Estimated by a model fitted to DFT

| compound | functional | remark | result |
|---|---|---|---|
| γ-Ni(110) grown on orthorhombic SnS(100) | surrogate r2SCAN+rVV10 | this method failed a lab check: work of separation | work of separation per unit area 1.77 J/m2 |
| CsCl-type HoRh(110) grown on NaCl-type LiI(110) | surrogate r2SCAN+rVV10 | this method failed a lab check: work of separation | work of separation per unit area 0.81 J/m2 |
| hexagonal Cd(0001) grown on L12 VRh₃(100) | surrogate r2SCAN+rVV10 | - | work of separation per unit area 3.1 J/m2 |
| monoclinic Cu₆Sn₅(001) grown on cubic Ge(100) | surrogate r2SCAN+rVV10 | this method failed a lab check: work of separation | work of separation per unit area 1.71 J/m2 |
| Pm-3m KTaO3(100) on Fm-3m NaCl(110) | surrogate r2SCAN+rVV10 | - | work of separation per unit area 0.67 J/m2 |
| C49 HfGe₂(021) grown on orthorhombic BaPd(111) | surrogate r2SCAN+rVV10 | - | work of separation per unit area 1.77 J/m2 |
| orthorhombic PdSi(111) grown on trigonal La₂O₃(0001) | surrogate r2SCAN+rVV10 | this method failed a lab check: work of separation | work of separation per unit area 1.2 J/m2 |
| P4/nmm NdSF(001) on I4/mmm Bi2O2Se(112) | surrogate r2SCAN+rVV10 | - | work of separation per unit area 0.51 J/m2 |
| Pbcn FeAl3Si2(110) on I4/mcm CuAl2(110) | surrogate r2SCAN+rVV10 | - | work of separation per unit area 2.56 J/m2 |
| orthorhombic Cu₂SnTe₃(010) grown on pyrite-type PdAs₂(110) | surrogate r2SCAN+rVV10 | - | work of separation per unit area 1.06 J/m2 |
| monoclinic TaSe₃(001) grown on tetragonal Pt₃Ge(112) | surrogate r2SCAN+rVV10 | - | work of separation per unit area 1.36 J/m2 |
| hexagonal TaB₂(0001) grown on face-centered cubic Al(110) | surrogate r2SCAN+rVV10 | - | work of separation per unit area 3.89 J/m2 |
| orthorhombic Sr₂Ta₂O₇(010) grown on hexagonal Si₃N₄(101̄0) | surrogate r2SCAN+rVV10 | - | work of separation per unit area 1.77 J/m2 |
| cubic ZrRu(110) grown on tetragonal Ba₂ZrO₄(001) | surrogate r2SCAN+rVV10 | this method failed a lab check: work of separation | work of separation per unit area 1.22 J/m2 |
| rhombohedral Pt₃Te₄(0001) grown on body-centered cubic Na(110) | surrogate r2SCAN+rVV10 | - | work of separation per unit area 1.03 J/m2 |
| oP₁₀-CrB₄(001) grown on β-TeO₃(011̄2) | surrogate r2SCAN+rVV10 | this method failed a lab check: work of separation | work of separation per unit area 4.09 J/m2 |
| cubic ScPd₃(111) grown on palmierite-type Sr₃V₂O₈(0001) | surrogate r2SCAN+rVV10 | this method failed a lab check: work of separation | work of separation per unit area 1.27 J/m2 |
| Fd-3m LaPt2(111) on Fm-3m Rb2S(111) | surrogate r2SCAN+rVV10 | this method failed a lab check: work of separation | work of separation per unit area 1.03 J/m2 |
| Pm-3m RuAl(110) on I4/m Nb4N5(100) | surrogate r2SCAN+rVV10 | - | work of separation per unit area 2.95 J/m2 |
| C2/c Cu6Sn5(110) on P4/mmm TiAl(001) | surrogate r2SCAN+rVV10 | - | work of separation per unit area 3.89 J/m2 |
| Fd-3m C(111) on P63/mmc InGaO3(0001) | surrogate r2SCAN+rVV10 | - | work of separation per unit area 2.56 J/m2 |
| orthorhombic Zr₃AlN(021) grown on rhombohedral LiPb(112̄0) | surrogate r2SCAN+rVV10 | - | work of separation per unit area 1.87 J/m2 |
| cementite-type Cr₃C(010) grown on cubic LuPd(100) | surrogate r2SCAN+rVV10 | - | work of separation per unit area 3.98 J/m2 |
| Si-terminated FeSi-type CoSi(111)/Co(0001) interface | surrogate r2SCAN+rVV10 | this method has passed no lab check, and failed one on pairs that react | interface separation energy 3.93 J/m2 |